Estimated by a model fitted to DFT

1. film of Sr4P2O(101) on NaI(100): ML-r2SCAN+rVV10 work of separation (WoS) 0.5 J/m^2
2. VSi2(0001)/Sb(0001) interface: ML-r2SCAN+rVV10 (remark: this method has passed no lab check, and failed one on pairs that react) interfacial cleavage energy 1.2 J/m^2
3. film of HoHg(100) on Hf(10-11): ML-r2SCAN+rVV10 work of separation (WoS) 2.9 J/m^2
4. Pm-3m AuZn(110) on P-3m1 SiTe2(0001): ML-r2SCAN+rVV10 work of separation (WoS) 0.9 J/m^2
5. P63/mmc Cr2AlC(0001) on I4/mmm MoSi2(110): ML-r2SCAN+rVV10 work of separation (WoS) 5 J/m^2
6. film of Cu(110) on hexagonal NbN(10-12): ML-r2SCAN+rVV10 work of separation (WoS) 3.4 J/m^2
7. film of ZnSe(100) on Cu3NbSe4(100): ML-r2SCAN+rVV10 work of separation (WoS) 0.9 J/m^2
8. film of NbPd3(101) on Li2Te(111): ML-r2SCAN+rVV10 (remark: this method failed a lab check: work of separation) work of separation (WoS) 1.3 J/m^2